Machine-learning estimates, not calculations

Within ML-estimated r2SCAN+rVV10, a film of Ac (111) [Fm3̄m] on ZrS₂ (0001) [P3̄m1] (remark: this method failed a lab check: work of separation) is found to have an ideal work of separation of 1.78 J/m2. Im-3m W(110) on Pmn21 Cu2CdSiSe4(010) was studied in ML-estimated r2SCAN+rVV10 (remark: this method failed a lab check: work of separation), where its ideal work of separation equals 1.93 J/m2. Within ML-estimated r2SCAN+rVV10, a film of La₂BiO₂ (101) [I4/mmm] on Cr₃C (011) [Pnma] is found to have an ideal work of separation of 2.38 J/m2. a film of ZnS (111)B [F4̄3m] on NaErS₂ (0001) [R3̄m] was studied in ML-estimated r2SCAN+rVV10, where its ideal work of separation equals 0.83 J/m2. Within ML-estimated r2SCAN+rVV10, a film of FePd (001) [P4/mmm] on CoPt (101) [P4/mmm] is found to have an ideal work of separation of 4.56 J/m2. Within ML-estimated r2SCAN+rVV10, Immm V3B4(001) on F-43m GaSb(100) (remark: this method failed a lab check: work of separation) is found to have an ideal work of separation of 2.84 J/m2. a film of Fe (110) [Im3̄m] on MnF₂ (101) [P4₂/mnm] was studied in ML-estimated r2SCAN+rVV10 (remark: this method failed a lab check: work of separation), where its ideal work of separation equals 1.16 J/m2. a film of Be (0001) [P6₃/mmc] on Ba₂In₂O₅ (100) [Ima2] was studied in ML-estimated r2SCAN+rVV10 (remark: this method failed a lab check: work of separation), where its ideal work of separation equals 2.74 J/m2. a film of TiSb₂ (112) [I4/mcm] on CrB (021) [Cmcm] was studied in ML-estimated r2SCAN+rVV10, where its ideal work of separation equals 3.9 J/m2. a film of CdSiAs₂ (110) [I4̄2d] on LaOBr (001) [P4/nmm] was studied in ML-estimated r2SCAN+rVV10, where its ideal work of separation equals 0.25 J/m2. a film of PbS (111) [Fm3̄m] on AgYTe₂ (001) [P4̄2₁m] was studied in ML-estimated r2SCAN+rVV10, where its ideal work of separation equals 0.27 J/m2. a film of ZnF₂ (100) [P4₂/mnm] on GeTe (100) [Fm3̄m] was studied in ML-estimated r2SCAN+rVV10, where its ideal work of separation equals 0.31 J/m2.